Output of a DFT surrogate for possibly hypothetical materials:

With ML-r2SCAN+rVV10, we obtain for a-Sr0.97Ti0.03O0.515N0.343 (remark: a learned potential made the glass) an E-modulus of 42.5 GPa.

With ML-r2SCAN+rVV10 with HSE06 band edges, we obtain for a TiO2(110) (P42/mnm)/rhombohedral InGaZnO4(11-20) heterostructure a valence band discontinuity ΔEv (positive if higher in TiO2) of -0.32 eV.

Calculations on amorphous 84Ga2O3-16B2O3 (mol%) with ML-r2SCAN+rVV10 (remark: a learned potential made the glass) yield an E-modulus of 105 GPa.

With ML-r2SCAN with HSE06's shift, we obtain for amorphous 64.9SiO2-21.6GeO2-10.3TiO2-3.1B2O3 (mol%) (remark: a learned potential made the glass; this method failed a lab check) a predicted optical gap E_opt from Tauc extrapolation of 5.22 eV.